Estimates for ideal, clean interfaces

Task: estimate the ML-predicted r2SCAN+rVV10 result for orthorhombic BaMgF4 (010) on orthorhombic perovskite YScO3 (001).
Answer: work of separation 1.16 J/m²

Task: estimate the ML-predicted r2SCAN+rVV10 result for cubic SrHg (110) on trigonal CaMg2Sb2 (0001) (remark: this method failed a lab check: work of separation).
Answer: work of separation 0.94 J/m²

Q: What does ML-predicted r2SCAN+rVV10 give for hexagonal Hf (10-10) on B2 NdCd (110)?
A: The work of separation is 2.63 J/m².

Q: What does ML-predicted r2SCAN+rVV10 give for Cmcm ScGe(010) on Amm2 BaTiO3(010) (remark: this method failed a lab check: work of separation)?
A: The work of separation is 1.43 J/m².

Q: What does ML-predicted r2SCAN+rVV10 give for B2 SmRh (111) on body-centered cubic Na (111)?
A: The work of separation is 1.37 J/m².

Q: What does ML-predicted r2SCAN+rVV10 give for cubic Fe3O4 (100) on orthorhombic Sr3P4 (100) (remark: this method failed a lab check: work of separation)?
A: The work of separation is 1.12 J/m².

Task: estimate the ML-predicted r2SCAN+rVV10 result for P-3m1 AgScSe2(10-10) on R-3m Bi2GeTe4(0001).
Answer: work of separation 0.28 J/m²

Task: estimate the ML-predicted r2SCAN+rVV10 result for FeSi-type PdGa (100) on cubic BaTe (100) (remark: this method failed a lab check: work of separation).
Answer: work of separation 1.14 J/m²

Task: estimate the ML-predicted r2SCAN+rVV10 result for the interface between Au (001) and fluorite-structured ThO2 (111) (remark: this method failed a lab check: a work of adhesion's change between two substrates).
Answer: work of separation 0.81 J/m²

Q: What does ML-predicted r2SCAN+rVV10 give for cubic Hg3S2Cl2 (100) on SiC (110) (F-43m)?
A: The work of separation is 1.71 J/m².

Q: What does ML-predicted r2SCAN+rVV10 give for polar orthorhombic ZrO2 (100) on orthorhombic La2TiO5 (100)?
A: The work of separation is 1.89 J/m².

Q: What does ML-predicted r2SCAN+rVV10 give for I41md NbP(001) on Fm-3m NaI(100) (remark: this method failed a lab check: work of separation)?
A: The work of separation is 0.8 J/m².

Q: What does ML-predicted r2SCAN+rVV10 give for P-4m2 CdZnTe2(100) [zincblende (110)] on R-3 ScCl3(0001)?
A: The work of separation is 0.16 J/m².

Task: estimate the ML-predicted r2SCAN+rVV10 result for Pbcm PbO(100) on Fd-3m Si(110).
Answer: work of separation 0.43 J/m²

Q: What does ML-predicted r2SCAN+rVV10 give for Pm-3m MgAu(111) on I4/mmm NbPd3(101)?
A: The work of separation is 3.23 J/m².

Q: What does ML-predicted r2SCAN+rVV10 give for rhombohedral Sb (0001) on hexagonal C (0001)?
A: The work of separation is 0.25 J/m².

Q: What does ML-predicted r2SCAN+rVV10 give for P4/mmm CoPt(101) on Cmcm CaAg(010)?
A: The work of separation is 2.66 J/m².

Q: What does ML-predicted r2SCAN+rVV10 give for the interface between Pt (111) and K2NiF4-structured Sr2TiO4 (001) (remark: this method failed a lab check: a work of adhesion's change between two substrates)?
A: The work of separation is 1.18 J/m².

Task: estimate the ML-predicted r2SCAN+rVV10 result for oP10-CrB4 (100) on hexagonal Si3N4 (10-10) (remark: this method failed a lab check: work of separation).
Answer: work of separation 3.4 J/m²

Q: What does ML-predicted r2SCAN+rVV10 give for Pnma Ir2Si(010) on Pm-3m ScRh3(100)?
A: The work of separation is 4.54 J/m².

Q: What does ML-predicted r2SCAN+rVV10 give for cubic LuRh2 (100) on orthorhombic CaTiO3 (010) (remark: this method failed a lab check: work of separation)?
A: The work of separation is 2.42 J/m².

Q: What does ML-predicted r2SCAN+rVV10 give for the interface between Tl (0001) and ζ-Fe2N-structured V2C (111) (remark: this method has passed no lab check, and failed one on pairs that react)?
A: The work of separation is 1.87 J/m².

Task: estimate the ML-predicted r2SCAN+rVV10 result for Pm-3n Nb3Pt(100) on Pm-3n Nb3Ge(100).
Answer: work of separation 5.2 J/m²

Task: estimate the ML-predicted r2SCAN+rVV10 result for cubic V3Si (100) on α-Co2Si (001).
Answer: work of separation 4.41 J/m²

Q: What does ML-predicted r2SCAN+rVV10 give for the interface between Cu (111) and anti-CdI2-structured Ta2C (01−11) (remark: this method has passed no lab check, and failed one on pairs that react)?
A: The work of separation is 3.34 J/m².

Task: estimate the ML-predicted r2SCAN+rVV10 result for Pm-3n W(110) on Ama2 Sr2SnS4(100) (remark: this method failed a lab check: work of separation).
Answer: work of separation 2.36 J/m²

Q: What does ML-predicted r2SCAN+rVV10 give for C2/m Al2O3(100) on Fm-3m MgS(100)?
A: The work of separation is 0.35 J/m².

Task: estimate the ML-predicted r2SCAN+rVV10 result for B32 LiGa (100) on bcc Cs (100).
Answer: work of separation 0.54 J/m²

Q: What does ML-predicted r2SCAN+rVV10 give for P42/mnm MoO2(100) on Pnma NiSi(011)?
A: The work of separation is 1.71 J/m².

Q: What does ML-predicted r2SCAN+rVV10 give for hexagonal NbN (10-11) on rhombohedral CdCN2 (11-20) (remark: this method failed a lab check: work of separation)?
A: The work of separation is 2.28 J/m².

Q: What does ML-predicted r2SCAN+rVV10 give for orthorhombic ZrPtGe (001) on tetragonal Sr2ZnN2 (110) (remark: this method failed a lab check: work of separation)?
A: The work of separation is 1.71 J/m².

Task: estimate the ML-predicted r2SCAN+rVV10 result for Pnma TiSi(210) on Fm-3m Rb2O(100) (remark: this method failed a lab check: work of separation).
Answer: work of separation 0.5 J/m²